crystal; functional; W_ad (unrelaxed) [J m⁻²]
1L-ZrS₃ supported on graphite; ML-r2SCAN+rVV10; 0.32
1L-h-BN supported on Nb₂CS₂; ML-r2SCAN+rVV10; 0.30
1L-ZrSe₃ supported on titanium diselenide; ML-r2SCAN+rVV10; 0.28
monolayer PbI2 on 1T-TaSe2; ML-r2SCAN+rVV10; 0.21
1L-WSi₂N₄ supported on zinc(0001); ML-r2SCAN+rVV10; 0.38
1L-WSe₂ supported on nickel(100); ML-r2SCAN+rVV10; 1.25
1L-α-In₂Se₃ (tetrahedral indium down) supported on indium(101); ML-r2SCAN+rVV10; 0.32
1L-MoSe₂ supported on platinum(110); ML-r2SCAN+rVV10; 1.51